Y9SiGe4TeS2 in P21/m by ML-DFT-r2SCAN => estimated band gap 0.00 eV
SrFe4O7 in Pmn21, (001) face, from the bulk band edges by ML-DFT-r2SCAN => ionization potential 6.19 eV